Estimates from a network trained on simulations for real and hypothetical materials (not calculations)

ML-DFT (r2SCAN) run on Te2NiAs (space group Amm2) finished: plasma energy = 4.59 eV
ML-DFT (r2SCAN) run on La4MgCo (space group F-43m) finished: plasma energy = 1.48 eV
ML-DFT (r2SCAN) run on AcCdIn2 (space group Pnma) finished: plasma energy = 2.75 eV
ML-r²SCAN+rVV10 run on Rh11Bi27Sn9Fe (space group #162) finished: plasma energy = 2.34 eV